Neural-network predictions for possibly hypothetical materials (not simulated directly).

[ML-r2SCAN] Li2Ag6Ga in P42/mnm, neutral Li vacancy, Li-rich: defect formation enthalpy ΔH_f = 1.24 eV
[ML-HSE06] Sc2NiBiO6 in #146: high-frequency dielectric constant = 5.49
[ML-r2SCAN] Al8Pt5Ni2 in #166: bulk modulus B = 177 GPa
[ML-HSE06] Nb2Mg4O9 in #165, nitrogen atom occupying an oxygen lattice site (remark: further charges may be stable): (0/−) level relative to the valence band maximum = 2.02 eV
[ML-r2SCAN+rVV10] 1L WS2 supported on NiSi2(111): work per unit area to rigidly separate the interface = 0.35 J/m^2
[ML-r2SCAN+rVV10 with HSE06 band edges] Tl(0001)/AlF3(10−10): Schottky barrier Φ_n = 1.51 eV
[ML-r2SCAN] In3RhSc5 in #193: ω_p = 2.13 eV
[ML-r2SCAN] CsF5 in #194: predicted electronic band gap = 2.03 eV
[ML-r2SCAN+rVV10] (210)-oriented PdCa3N surface in #221: surface formation energy = 0.96 J/m^2
[ML-HSE06 + spin-orbit coupling] InxAl1−xAs (x = 0.3125)/Al0.25Ga0.75As0.75Sb0.25 interface, strained to InP (001) (remark: this method failed a lab check): valence band step from Al0.25Ga0.75As0.75Sb0.25 to In0.3125Al0.6875As = -0.50 eV
[ML-r2SCAN] Al2SbAs in #122: high-frequency dielectric constant ε_∞ (r2SCAN) = 9.3
[ML-r2SCAN] MgZr3N in #63: predicted electronic band gap = 0.00 eV